Estimates, from a fitted model

Columns: ML-estimated band gap E_g [eV]; ML-estimated enthalpy of formation ΔH_f [eV/atom]; ML-estimated Debye temperature [kelvins]; ML-estimated shear modulus [GPa]
LiScSe2 is 2.17, -1.80, 302, 31
Rb2GdIn3Ag14S14 is 1.72, -0.56, 178, 15
VAg(BrO4)2 is 2.20, -0.49, 252, 17
Sn0.47Ge0.53S is 1.37, -0.46, 241, 21
MgRh0.3Cr0.7O2 is 2.57, -2.51, 619, 90
TlCuPS0.45Se2.55 is 1.65, -0.30, 161, 12
EuIn2O4 is 2.22, -2.38, 381, 62
Sr0.97Cd0.03I2O6 is 4.21, -1.15, 231, 17
KYGeO4 is 5.38, -2.80, 409, 38
SnCSeICl is 2.24, -0.22, 138, 7.9
CdCu2GePt3S7 is 1.19, -0.48, 259, 32
Na3WO4F (Pnma, orthorhombic) is 5.06, -2.42, 325, 23
BaCu2Te4Ge is 0.85, -0.60, 193, 18
TmTlSe1.8S0.2 is 1.48, -1.49, 181, 24
NdInS3 is 1.64, -1.55, 278, 31
CsBa2Ta3O10 is 3.62, -3.16, 341, 58
Ca3Mn1.4Ru0.6O7 is 1.04, -2.59, 507, 65
YCa3Fe3O9 is 2.11, -2.71, 511, 66
Cs3Tl2I9 is 1.70, -0.98, 91.4, 5.1
Cs2Ga3AgSe6 (C2/c, monoclinic) is 2.04, -0.96, 159, 11
CsAlMoO5 is 3.33, -2.54, 307, 25
Eu4Zr(SeO)4 is 1.11, -2.74, 260, 37
Yb2Ag2Bi2Se3Cl8 is 1.84, -1.35, 163, 13
Sr2YbPS6 is 2.10, -1.72, 256, 21
Cr0.9Cd0.1Cl2 is 2.92, -1.35, 213, 11
Pb0.9Sn0.1Br2 is 3.46, -0.94, 112, 7.4
Ba1.13Sr0.87MnCrO6 is 1.15, -2.62, 393, 55
NSiO6 is 4.48, -0.91, 322, 12
As0.4P0.6 is 0.21, -0.03, 266, 23
Ba0.5Zn0.5Cu2GeSe4 is 1.59, -0.63, 248, 25
Pb0.7Ge0.3S is 1.33, -0.47, 192, 19
KP2Cl3O13 is 7.33, -0.80, 283, 12